A fitted model's guesses for real and hypothetical materials (not calculations).

crystal & space group & system & theory & result \\
\hline
SrBe2Al2ZnPt4S11 & P212121, No. 19 & at T = 300 K & ML-r2SCAN & percent of lattice heat conduction due to interband phonon tunneling 13 \\
Sr3Si3NiPIr2 & R-3c & - & ML-r2SCAN & total solar absorptance of an opaque surface 51 % \\
Ag2CdBr4 & I-42m, No. 121 & - & ML-r²SCAN+rVV10 & volume 31 Å³/atom \\
MgGa2GeO6 & Cm, No. 8 & - & ML-r2SCAN & band-gap shift per unit pressure 43 meV/GPa \\